Estimated by a model fitted to DFT

ML-estimated HSE06 predicts that a pair made of tantalum on the copper site and sodium in an interstitial position in cuprite (Cu2O) has a binding energy (> 0 is attractive) for p-type limit, EF = Ev of -1.07 eV.